Rough figures, taken from calculations and perturbed at random

| crystal | space group | case | method | remark | result |
|---|---|---|---|---|---|
| alpha-Al2O3 | R-3c | N on O's site next to Y on Al's site | approximate hybrid DFT (HSE06) | - | transition level above valence band (0/-1) 3.38 eV |
| 4H-SiC | P63mc, no. 186 | Va(C) | approximate hybrid DFT (HSE06) | - | transition level above valence band (+2/+1) 1.55 eV |
| wurtzite GaN | P63mc | C on N's site next to a vacancy of Ga | approximate hybrid DFT (HSE06) | C_N–v_Ga(+2) can rearrange into a lower defect; C_N–v_Ga(0) can rearrange into a lower defect; C_N–v_Ga can rearrange into a lower defect | transition level above valence band (+2/0) 1.65 eV |